Estimates, from a fitted model

# ML-estimated average atomic volume [Å³/atom]; ML-estimated melting point [K]
Li3GdC3O9: 10.57 1100
Ag3H2C2N3Cl2: 15.48 500
ZnAg2C4N4O4: 15.36 580
orthorhombic Mn1.92Hg0.08GeS4 (space group Pnma): 20.7 1300
RbTi0.99Ge0.01Cl3: 26.2 940
CsN10Cl: 17.28 430
SrSnF6: 17.21 1100
PrIr2As2: 18.02 1900
Zn2SiTeSe3: 25.1 1300
K5La4Ge4O16F: 15.92 1700
Sc4As6Ru7: 15.51 1900
CaCo4Mo3Pb8O24: 13.40 1200
LiBH6C4Cl2F4: 12.54 340
KMgH10Mo2As4O22: 11.74 720
Cu2V3S6Se: 16.36 1200
Sr12Ga2Ge2Te15N12: 24.6 1200
tetragonal LiFeV2H2O6 (space group I-42d): 10.12 1200
Gd2Ga3Ir: 19.58 1600
orthorhombic YMgZn (space group Pnma): 23.0 1100
K2Bi5AuO11: 16.70 1100
Ba2NaMg3O6: 14.14 1800
orthorhombic CuH5SClO5 (space group Pnma): 10.33 550
hexagonal Ba3Ir2O9N (space group P63/mmc): 14.44 1400
Ca2PBrO4: 15.08 1700
SSi9ClNF5: 18.52 800
BiSCl0.95I0.05: 25.7 810
monoclinic K2V4Co3Cl4O12 (space group P21/c): 16.42 1000
Fe0.06Ni1.94P2S6: 18.70 1100
Y4Zn4Si4Pb4O28Cl: 13.16 1400
BaGePdO5: 14.82 1500
N2H8CuMn3O4 (space group P21/c): 9.32 790
Ba2V3Si3H3O14: 11.66 1500